Surrogate-model predictions

[ML-HSE06] m-HfO2, interstitial Cr paired with a N interstitial: binding energy (positive if they attract) (Cr_i(+4) + N_i(+3) → Cr_i–N_i(+7)) = -2.15 eV